To the reader: each result here is what a machine-learned model estimates the named functional would give, not a calculation or measurement. Some random noise has been added.

If estimated r2SCAN+rVV10 is used for Cu(001) bonded to V2O5(001) with titanium at 0.45 monolayer coverage in between (remark: this method failed a lab check: a work of adhesion's change between two substrates), the resulting work of separation is about 1.8 J/m².
With exchange and correlation described by estimated r²SCAN, the interfacial dopant segregation energy for Nb3Sn on Si(100) with indium substituting for Si at the interface (remark: an idealized interface) is -1.77 eV.
Density functional theory with estimated r²SCAN puts the interface segregation energy (referenced to the dopant inside the semiconductor, negative if the best interface site attracts it) for carbon on a host lattice site where Ti (hcp) meets Si(110) (remark: an idealized interface) at about -3.1 eV.
The entry for the complex formed by an Au interstitial and a substitutional Y dopant in diamond-cubic germanium records the estimated HSE06 binding energy (positive if they attract) (between neutral defects) as 2.7 eV.
Question: For Pd(001) on YTaO4(010) with sulfur at a coverage of 0.64 ML trapped beneath the film (remark: this method failed a lab check: a work of adhesion's change between two substrates), what is the interfacial work of separation (both surfaces relaxed, impurity retained by the one that binds it more strongly) in estimated r2SCAN+rVV10? Answer: 0.4 J/m².
This section concerns the Be/Si(110) interface with substitutional zinc (remark: an idealized interface), whose interfacial segregation energy in estimated r²SCAN is -2.0 eV.
With estimated r²SCAN, the segregation energy (best interface site versus semiconductor bulk, negative values favour pile-up) for interstitial titanium at the Si(111) face beneath a layer of YGa6 (remark: an idealized interface) is -1.2 eV.
Within the estimated r²SCAN approximation, the segregation energy per atom (most stable interface position minus a position inside the semiconductor) for the YGe/Ge(100) heterointerface hosting the Zr_i defect (remark: an idealized interface) takes the value -0.73 eV.
The estimated r²SCAN functional places the separation energy per unit area (after relaxation, impurity kept on the side that minimizes the energy) for the Cu(001)/CoSi(110) interface with 1.3e15 atoms/cm² of chlorine (remark: not checked against measurements) at 1.4 J/m².
As for a single gold interstitial in the interfacial region of Os/Ge(111) (remark: an idealized interface), the interfacial segregation energy (energy at the preferred interface site, taking the semiconductor interior as zero) with estimated r²SCAN comes out at -1.77 eV.
Estimated work of separation for the Au(111)/PdSi(111) stack with chromium at a coverage of 1.06 ML between the layers (remark: this method has passed no lab check, and failed one on pairs that react) (estimated r2SCAN+rVV10): 3.43 J/m².
Evaluating the binding energy (positive if they attract) (between neutral defects) for a Zr–F defect pair (Zr_i–F_Ge) in zinc-blende Si0.5Ge0.5 (an ordered alloy) with estimated HSE06 gives about 3.06 eV.
Applied to a defect pair of an Au substitutional on Si and a Fe substitutional on Zr in ZrSiO₄ (No. 141), estimated HSE06 gives the association energy (neutral pair from neutral constituents, positive means attraction) as 1.12 eV.
Next is a nearest-neighbor Alᵢ–Bi_Ge pair in diamond-cubic germanium (No. 227), where estimated HSE06 puts the binding energy (positive if they attract) (between neutral defects) at 0.4 eV.
If you need the relaxed work of separation for the Mo(110)/Mo-terminated SrMoO3(001) boundary decorated with 0.89 ML of chlorine (remark: not checked against measurements), estimated r²SCAN gives 1.6 J/m².
The estimated r²SCAN prediction for the interfacial segregation energy (energy at the preferred interface site, taking the semiconductor interior as zero) of aluminum substituting for Si at the Si(100) face beneath a layer of K (remark: an idealized interface) is about -1.04 eV.
